Machine-learning estimates, not calculations

Task: estimate the estimated HSE06 hybrid DFT result for a Si–P defect pair (Siᵢ–P(Si)) in silicon.
Answer: association energy (E_F at the VBM, > 0 is attractive) -0.72 eV

Q: What does ML-HSE06 hybrid DFT give for Al on Hf's site next to interstitial O in monoclinic HfO2 in P21/c?
A: The association energy (neutral defects, > 0 is attractive) is 1.27 eV.

Q: What does ML-predicted HSE06 hybrid DFT give for a vacancy–Sn defect pair (v(N)–Sn(Al)) in aluminum nitride?
A: The association energy (E_F at the CBM, > 0 is attractive) is 2.97 eV.

Q: What does estimated HSE06 hybrid DFT give for a N–Ag defect pair (Nᵢ–Ag(Ga)) in gallium nitride?
A: The association energy (neutral defects, > 0 is attractive) is 2.87 eV.

Q: What does estimated HSE06 hybrid DFT give for a N–K defect pair (N(C)–K(Si)) in 3C-silicon carbide in #216?
A: The association energy (K(Si)³⁻ + N(C)⁺ ⇌ (K(Si)–N(C))²⁻, > 0 is attractive) is 2.8 eV.

Q: What does ML-HSE06 hybrid DFT give for a K–Mg defect pair (Kᵢ–Mg(Al)) in sapphire (alumina)?
A: The association energy (E_F at midgap, > 0 is attractive) is 0.63 eV.

Q: What does ML-HSE06 hybrid DFT give for a gallium divacancy (v(Ga)–v(Ga)) in CuAu-I ordered InGaAs₂ (an ordered alloy)?
A: The association energy (v(Ga)⁻ + v(Ga)⁻ + h⁺ ⇌ (v(Ga)–v(Ga))⁻, > 0 is attractive) is 0.79 eV.

Task: estimate the surrogate HSE06 hybrid DFT result for a Mg–Br defect pair (Mg(Ga)–Br(O)) in β-gallium oxide.
Answer: association energy (neutral defects, > 0 is attractive) 4 eV

Q: What does ML-predicted HSE06 hybrid DFT give for As on Si's site next to interstitial Na in α-quartz SiO2 in P3221?
A: The association energy (E_F at the CBM, > 0 is attractive) is 0.82 eV.

Q: What does ML-predicted HSE06 hybrid DFT give for a Zr–Hf defect pair (Zr(Al)–Hf(Al)) in rhombohedral perovskite lanthanum aluminate?
A: The association energy (Hf(Al)⁺ + Zr(Al)⁺ + 2 e⁻ ⇌ (Hf(Al)–Zr(Al))⁰, > 0 is attractive) is 0.11 eV.

Task: estimate the ML-estimated HSE06 hybrid DFT result for Sc on Zr's site next to interstitial Na in monoclinic ZrO2 in P21/c.
Answer: association energy (E_F at midgap, > 0 is attractive) 0.48 eV

Task: estimate the estimated HSE06 hybrid DFT result for a Cu–Zr defect pair (Cuᵢ–Zr(B)) in boron nitride in #216.
Answer: association energy (Zr(B)⁰ + Cuᵢ⁺ ⇌ (Zr(B)–Cuᵢ)⁺, > 0 is attractive) 1.19 eV

Q: What does surrogate HSE06 hybrid DFT give for a F–B defect pair (Fᵢ–B(Ge)) in rutile germanium dioxide?
A: The association energy (B(Ge)⁻ + Fᵢ⁻ ⇌ (B(Ge)–Fᵢ)²⁻, > 0 is attractive) is -0.13 eV.

Q: What does ML-HSE06 hybrid DFT give for a Si–In defect pair (Si(C)–In(C)) in diamond (carbon)?
A: The association energy (In(C)⁻ + Si(C)⁰ ⇌ (In(C)–Si(C))⁻, > 0 is attractive) is -2.66 eV.

Q: What does estimated HSE06 hybrid DFT give for Y on Zn's site next to interstitial O in InGaZnO4 in P2/m (an ordered alloy)?
A: The association energy (Y(Zn)⁺ + Oᵢ⁺ ⇌ (Y(Zn)–Oᵢ)²⁺, > 0 is attractive) is -0.28 eV.

Task: estimate the ML-predicted HSE06 hybrid DFT result for Sn on Si's site next to Zr on Si's site in beta-Si3N4 in P63/m.
Answer: association energy (neutral defects, > 0 is attractive) -0.09 eV